These notes report only estimates from a machine-learned model of what the named methods would give, not calculations or measurements. Some random noise has been added.

Next is one vanadium atom in place of a host Ge atom and one Co atom in an interstitial position in adjacent positions in the Ge (Fd-3m) lattice, where ML-estimated HSE06 puts the association energy (energy released on pairing, with all species neutral) at 1.0 eV.
System: a cluster of four Bi substituted next to a vacancy in Ge with a single H interstitial attached; functional: ML-estimated HSE06; attachment energy (one extra neutral interstitial joining a neutral cluster, positive if bound): 0.47 eV.
Within ML-estimated HSE06, the binding energy (energy released when two neutral defects form a neutral pair) for the Cu_i defect and Ba occupying one Si site side by side in SiGe (F-43m) comes to 1.97 eV.
For the nearest-neighbour pair of a single S atom replacing Ge and substitutional F in Ge, ML-estimated HSE06 gives the binding energy (cost of moving the two defects far apart, all species neutral) as 1.9 eV.
Density functional theory with ML-estimated HSE06 puts the neutral complex binding energy for germanium with B occupying one Ge site sitting right next to substitutional Cd at about 0.7 eV.
For a vacancy with one Ga and three Sb on neighbouring lattice sites in Si (Fd-3m) (remark: all defects neutral), we find the ML-estimated HSE06 overall binding energy to be about 6.2 eV.
If ML-estimated HSE06 is used for the Al interstitial held at a vacancy decorated with four Sn on adjacent substitutional sites in germanium, the resulting interstitial binding energy (relative to the existing neutral cluster and a distant neutral interstitial, positive if bound) is about 2.73 eV.
Density functional theory with ML-estimated HSE06 puts the interstitial-to-cluster binding energy for the BV cluster in silicon with a single Zr interstitial attached (remark: all defects neutral) at 3.8 eV.
Q: What is the ML-estimated HSE06 pair binding energy for a pair of adjacent defects in SiGe (F-43m) comprising Cu substituting for Si and a single Hf interstitial (remark: all defects neutral)? A: about 2.5 eV.
Note that the ML-estimated HSE06 pair stabilization energy (energy saved by combining two neutral defects into a neutral complex) for S on the Si sublattice as a nearest neighbour of the Ti_i defect in silicon is 1.7 eV.
For the binding energy for As substituting for Si as a nearest neighbour of an interstitial vanadium atom in Si (remark: all defects neutral), the ML-estimated HSE06 value is about 0.5 eV.
ML-estimated HSE06 predicts the complex binding energy (sum of the two neutral formation energies minus that of the neutral pair) for the nearest-neighbour pair of Hf at an interstitial site and the P_Ge substitutional defect in germanium to be 0.45 eV.
This section concerns substitutional Y on the Si site and Pd substituting for Si on neighbouring sites in Si, whose pair binding energy (energy of the isolated neutral defects minus that of the neutral pair) in ML-estimated HSE06 is 2.68 eV.
ML-estimated HSE06 interstitial trapping energy for an extra Zn atom between lattice sites held at the dopant-decorated vacancy GaV in germanium (remark: all defects neutral): 4.4 eV.
Turning to an interstitial Ni atom added to a monovacancy with four Sn substituted in its first shell in silicon (remark: all defects neutral), the ML-estimated HSE06 stepwise interstitial binding energy amounts to 1.41 eV.
In the case of a pair of adjacent defects in Ge (Fd-3m) comprising a single Ru interstitial and Br on the Ge sublattice, the pair binding energy (neutral charge states, negative if unbound) from ML-estimated HSE06 is about 2.2 eV.
Modelling the Cr_i defect directly beside the Nb_Si substitutional defect in SiGe (F-43m) with ML-estimated HSE06, one finds that the neutral-state binding energy is 1.75 eV.
What does ML-estimated HSE06 give for the interstitial trapping energy (energy before capture minus energy after, neutral charge states throughout) of silicon containing the Co_i defect attached to the AlV cluster? 2.8 eV.
